Estimates, from a fitted model

# ML-estimated rigidity modulus [GPa]; ML-estimated heat conductivity [W/mK]
CsBaF3 [Pm-3m, no. 221]: 16.8, 1.55
Ge0.6Sn0.4: 34.7, 8.9
Ga0.96Cr0.04Al7O12: 140, 11.4
In4Se2.7Te0.3: 18.1, 0.68
Mg1.8Be1.2Bi2: 19.6, 3.24
La2ScH7: 46.8, 26.9
Co2Bi2O5: 36.1, 2.27
CeCu2Si0.63Ge1.37: 59, 17.2
YbHfSi [Im-3m, no. 229]: 49.2, 7.0
Pr2H3 [I-43d, no. 220]: 35.2, 17.8
KIn: 8.0, 1.28
Gd4Mg0.9Pb0.1Ni [F-43m]: 21.7, 1.08
HfSi0.145C0.8219: 158, 25.9
Fe0.1Os0.9: 250, 64
KLa6 [Pm-3m, no. 221]: 10.7, 9.2
NdAlPS: 38.5, 8.3
CdAlCu2 [Fm-3m]: 40.8, 103
CrFeCo: 83, 25.8
Sm2Ti0.4Zr1.6O7: 88, 1.52
Cs3PdI7: 4.44, 0.488
Ca0.98Ba0.02H2Se2: 9.9, 3.27
Rb6Si2SF18: 9.4, 0.94
Mn3C2: 125, 13.4
Zn3Bi2: 15.1, 1.81